Estimates for ideal, clean interfaces

Calculations on orthorhombic Pd7Se4(010)/hexagonal CaIn2P2(0001) with surrogate r2SCAN+rVV10 (remark: this method failed a lab check: work of separation) yield a work of separation of 2.2 J/m².

Calculations on rhombohedral LiPb(11-20)/rhombohedral Bi4Te3(10-11) with surrogate r2SCAN+rVV10 (remark: this method failed a lab check: work of separation) yield a work of separation of 0.7 J/m².

With surrogate r2SCAN+rVV10, we obtain for orthorhombic CaTi2O4(001)/tetragonal TiAlN2(001) [rock salt (100)] a work of separation of 2.2 J/m².

With surrogate r2SCAN+rVV10, we obtain for tetragonal CuAu(110)/hexagonal CdS(10-10) (remark: this method failed a lab check: work of separation) a work of separation of 1.2 J/m².

Calculations on monoclinic Pd5B2(100)/L12 TmIn3(111) with surrogate r2SCAN+rVV10 yield a work of separation of 2.8 J/m².

Calculations on orthorhombic Cu3Sn(001)/matlockite-type PbBrF(001) with surrogate r2SCAN+rVV10 (remark: this method failed a lab check: work of separation) yield a work of separation of 0.3 J/m².

Calculations on Cmmm BiTi8O7(010) on Fm-3m BaO(100) with surrogate r2SCAN+rVV10 (remark: this method failed a lab check: work of separation) yield a work of separation of 1 J/m².

With surrogate r2SCAN+rVV10, we obtain for inverse perovskite Ti3AlN(100)/hexagonal Be(10-11) a work of separation of 2.9 J/m².

With surrogate r2SCAN+rVV10, we obtain for tetragonal Nb4O5(100)/trirutile MgSb2O6(001) (remark: this method failed a lab check: work of separation) a work of separation of 5.6 J/m².

With surrogate r2SCAN+rVV10, we obtain for Ce(111) on CoSi(001) (FeSi structure) (remark: this method has passed no lab check, and failed one on pairs that react) a work of separation of 3.4 J/m².

With surrogate r2SCAN+rVV10, we obtain for orthorhombic Ir2Si(001)/tetragonal BaTe3(001) (remark: this method failed a lab check: work of separation) a work of separation of 2 J/m².

Calculations on the CuAu(101)/Ti-ended Ti2SC(0001) interface with surrogate r2SCAN+rVV10 (remark: this method has passed no lab check, and failed one on pairs that react) yield a work of separation of 3.9 J/m².